| crystal | symmetry | functional | ε$_2$ at 0.75 eV excluding the intraband (Drude) term |
|---|---|---|---|
| In$_3$Pt$_{12}$Zr | P4/mmm | ML-r2SCAN | 32 |
| Ca2Mg3Cu2 | C2/m | ML-r2SCAN | 51 |
| InAuAg$_2$ | I$\bar{4}$m2 | ML-r2SCAN | 32 |
| AuZr$_2$Ga | P4mm | ML-r2SCAN | 45 |